# Predictions of a model fitted to DFT for real and hypothetical materials (not calculations)

Bi₂CaZrO₆ (Pccm, No. 49), Nb on the Zr site (NbZr) / ML-HSE06 (remark: further charges may be stable) / transition level ε(0/-) measured from the VBM 3.13 eV
Cs₂AgAlF₆ (Fm3̄m, No. 225) / ML-r2SCAN+U / mh 8.5 m0
Si₀.₇₅Ta₀.₂B₀.₀₅O₁.₆₆₈N₀.₂₇₁ glass / ML-r2SCAN+rVV10 (remark: a learned potential made the glass) / E 80 GPa
Te₂CuAu₃Al₂ (P3m1, No. 156) / ML-r²SCAN / bare plasma frequency ωpl 4.07 eV
a-SiO₂/a-HfO₂ interface with Al–B oxide interlayer (cation ratio 50:50) / ML-r²SCAN (remark: a learned potential made the glass; this method failed a lab check; the HfO2 is largely crystalline) / threshold voltage shift 0.027 V
Hf7Sc6V4C12 (P-62m) / ML-r²SCAN / formation energy from the elements -0.75 eV atom⁻¹
CaFeCoGe₂ (I4̄m2, No. 119) / ML-r²SCAN / bare plasma frequency ωpl 2.31 eV
monolayer WSi2N4 on Rh(110) / ML-r2SCAN+rVV10 with HSE06 band edges (remark: this method failed a lab check) / Ec − EF at the interface 0.72 eV
Ni8RhSe8 (Fm-3m), neutral Se vacancy, Se-rich / ML-r2SCAN+rVV10 / defect formation enthalpy ΔHf 2.66 eV
Ni₅Ga₃ contact on Ga₂AsSb(001) / ML-r2SCAN with HSE06 band edges (remark: this method failed a lab check) / Ec − EF at the interface 0.17 eV
(In₂O₃)₀.₂₉₈(SnO₂)₀.₃₁₂(HfO₂)₀.₂₇(Al₂O₃)₀.₁₂₁ glass / ML-r2SCAN with HSE06's shift (remark: a learned potential made the glass; this method failed a lab check) / predicted Tauc bandgap Eg 3.06 eV
InZr2TaO8 (P-1) / ML-r²SCAN / K0 201 GPa
MnGaN₂ (Pna2₁, No. 33) / ML-r²SCAN (remark: without LO-TO splitting) / highest phonon wavenumber at q = 0 (without LO–TO splitting) 675 cm^-1
LiF(100)/AgTcO₄(112) interface / ML-r2SCAN+rVV10 with HSE06 band edges / valence-band offset (film minus the substrate) -1.83 eV
ZnS₂O₅ (Pbcn, No. 60) / ML-r²SCAN / average electron effective mass 1.60 m0
ZnIn₂GeSb₄ (I4̄, No. 82) / ML-r²SCAN / low-frequency dielectric constant 18.7
SiCu₃Te₂ (C2/m, No. 12), Cu vacancy (VCu) / ML-HSE06 (remark: further charges may be stable) / transition level ε(0/-) measured from the VBM 0.03 eV
SrAl2Sb2O7 (R32), Pt on Sb's site / ML-DD-RSH-CAM (remark: further charges may be stable) / transition level ε(0/-) measured from the VBM 3.25 eV
glassy Co₆₁Ta₁₂Mo₅Si₂₂ / ML-r²SCAN (remark: a learned potential made the glass) / mass density ρm 9.57 g cm⁻³
ordered Mg₀.₅Cd₀.₅SnSe₁.₅S₀.₅(011) surface (Pc, No. 7) / ML-r²SCAN / surface energy σ 0.28 J/m^2
Ni₃B contact on AlGaAs₂(001) / ML-r2SCAN with HSE06 band edges (remark: this method failed a lab check) / Ec − EF at the interface 0.94 eV
amorphous Zr57Si43 at 2.154 g/cm³ / ML-r2SCAN+rVV10 (remark: a learned potential made the glass) / E 137 GPa
Cr (Im-3m), dilute Se solute / ML-r²SCAN / enthalpy of dissolution of the solute from its elemental form 1.61 eV
Y₄Cd₃Cu₂PdF₂₄ (C2/c, No. 15) / ML-r2SCAN+rVV10 / formation energy from the elements -3.21 eV atom⁻¹
Sr2CdUO6 (P21/c), Sr vacancy, in the growth that favours it most / ML-r2SCAN with HSE06 band edges (remark: further charges may be stable) / defect formation energy at mid-gap 2.02 eV
In₀.₆₈₇₅Al₀.₃₁₂₅As₀.₈₇₅P₀.₁₂₅/In₀.₈₁₂₅Al₀.₀₆₂₅Ga₀.₁₂₅As₀.₅P₀.₅ heterostructure, (110) orientation, at the in-plane lattice constant of InP / ML-HSE06 + spin-orbit coupling (remark: this method failed a lab check) / valence-band offset (first layer minus the second layer) 0.06 eV
YBiO₄ (P2/c, No. 13), Bi and Y on each other's sites, charge: 0 / ML-r²SCAN / energy required to interchange two atoms on nearby lattice sites 1.48 eV
(SiO₂)₀.₅₈₄(GeO₂)₀.₂₅₉(Ta₂O₅)₀.₀₈₁(TiO₂)₀.₀₇₆ glass / ML-r2SCAN+rVV10 (remark: a learned potential made the glass) / mass density ρm 3.43 g cm⁻³
amorphous Ba8S92 / ML-r2SCAN+rVV10 (remark: a learned potential made the glass) / E 11.8 GPa
PbSnO3/BaHf0.25Ti0.75O3 on LaAl0.25Sc0.75O3(001) / an ML model of a dielectric-dependent hybrid + spin-orbit coupling (remark: this method failed a lab check) / valence-band offset (first layer minus the second layer) 0.51 eV
Sr₂LaSbO₆ (P2₁/c, No. 14), Zr on the La site (ZrLa), optimal growth conditions for forming the defect / ML-r2SCAN with HSE06 band edges (remark: further charges may be stable) / defect formation energy at mid-gap 0.28 eV
Si₀.₆₅Mg₀.₃₅O₁.₂₄₁N₀.₂₇₂ glass / ML-r2SCAN+rVV10 (remark: a learned potential made the glass) / E 110 GPa